Task: estimate the ML model of the study of adsorption in HSE06+D4 (starting from r²SCAN's structures) result for a (1 0 -1) slab of triclinic B17H17S2 in P-1.
Answer: adsorption energy of nitrogen from HSE06 with the D4 dispersion correction 1.7 eV

Task: estimate the ML-r²SCAN result for a (0 0 1) slab of monoclinic Ba2B2O5 (barium pyroborate) in P2_1/c.
Answer: E_ads of CO (r2SCAN) -0.3 eV

Task: estimate the ML-BEEF-vdW, on RPBE's structures result for the (10-14) surface of ZrNbC2 in R-3m.
Answer: H adsorption energy (BEEF-vdW) 0.0 eV

Q: What does an ML model of the study of adsorption in HSE06 (starting from r²SCAN's structures) give for a (3 0 -1) slab of monoclinic Be2ZnSi3N6 in C2?
A: The HSE06 adsorption energy of OH is -0.4 eV.

Task: estimate the ML model of the study of adsorption in HSE06+D4 (starting from r²SCAN's structures) result for the (11-1) surface of CuFeV2O7 in C2.
Answer: adsorption energy of hydrogen from HSE06 with the D4 dispersion correction -0.8 eV

Q: What does an ML model of the study of adsorption in HSE06 (starting from r²SCAN+rVV10's structures) give for a (2 0 1) slab of tetragonal Yb2Te3O12 in P-42_1m?
A: The HSE06 adsorption energy of CO is -0.9 eV.

Task: estimate the ML model of the study of adsorption in HSE06+D4 (starting from r²SCAN's structures) result for a (01-12) slab of rhombohedral Mo2GeN in R-3m.
Answer: adsorption energy of hydrogen from HSE06 with the D4 dispersion correction -0.5 eV

Task: estimate the ML model of the study of adsorption in HSE06 (starting from r²SCAN+rVV10's structures) result for a (1 0 0) slab of monoclinic Al8Ga3 in C2/m.
Answer: HSE06 adsorption energy of O -0.8 eV

Task: estimate the ML-RPBE result for the (001) surface of Co2Sc2O3S2 in Imm2.
Answer: oxygen adsorption energy calculated with the RPBE functional 1.5 eV

Task: estimate the ML-RPBE result for a (2 2 1) slab of tetragonal Pd4DySi3 in P4/mmm.
Answer: nitrogen adsorption energy calculated with the RPBE functional -0.6 eV

Task: estimate the ML-RPBE result for the (001) surface of Cu2AgIn in Imm2.
Answer: hydrogen adsorption energy calculated with the RPBE functional 0.1 eV

Task: estimate the ML model of the study of adsorption in HSE06 (starting from r²SCAN's structures) result for a (1 3 0) slab of orthorhombic Hf4LaN6 in Cmcm.
Answer: HSE06 adsorption energy of CO -1.5 eV

Task: estimate the ML-RPBE result for a (1 1 -1) slab of monoclinic CoNi3Ge4 in P2_1/m.
Answer: hydrogen adsorption energy calculated with the RPBE functional -0.1 eV

Task: estimate the ML-r²SCAN result for a (1 1 0) slab of cubic CrZr in Pm-3m.
Answer: nitrogen adsorption energy calculated with the r²SCAN functional -2.7 eV

Task: estimate the ML-RPBE result for a (0 1 2) slab of orthorhombic Cu2PdMn in Pmmn.
Answer: carbon adsorption energy calculated with the RPBE functional 3.1 eV

Q: What does ML-RPBE give for the (102) surface of Sc2CoIr in P4/mmm?
A: The oxygen adsorption energy calculated with the RPBE functional is -2.1 eV.

Q: What does an ML model of the study of adsorption in HSE06 (starting from r²SCAN's structures) give for a (1 1 0) slab of cubic Cd4Pd13Pr6 in Im-3m?
A: The HSE06 adsorption energy of H is -0.8 eV.

Task: estimate the ML-RPBE result for a (1 0 1) slab of tetragonal TiScP2 in I4_1/amd.
Answer: RPBE adsorption energy of NH2 -0.5 eV

Task: estimate the ML-r²SCAN result for a (10-10) slab of rhombohedral Tm6IO12 in R-3.
Answer: fluorine adsorption energy calculated with the r²SCAN functional -1.4 eV

Q: What does ML-RPBE give for a (1 1 1) slab of triclinic Ru2Zr3Ca2 in P-1?
A: The nitrogen adsorption energy calculated with the RPBE functional is -1.9 eV.

Q: What does ML-RPBE give for a (1 0 0) slab of monoclinic MgSrO3 in C2/m?
A: The nitrogen adsorption energy calculated with the RPBE functional is 2.2 eV.

Task: estimate the ML-RPBE result for a (0 0 1) slab of tetragonal In4Sc5 in I4/m.
Answer: sulfur adsorption energy calculated with the RPBE functional -3.1 eV

Q: What does ML-BEEF-vdW, on RPBE's structures give for a (0 0 1) slab of orthorhombic Zn4Ca3 in Immm?
A: The O adsorption energy (BEEF-vdW) is -1.9 eV.

Q: What does an ML model of the study of adsorption in HSE06 (starting from r²SCAN+rVV10's structures) give for a (0001) slab of rhombohedral Ru4OsHf2Lu in R-3m?
A: The HSE06 adsorption energy of S is -2.9 eV.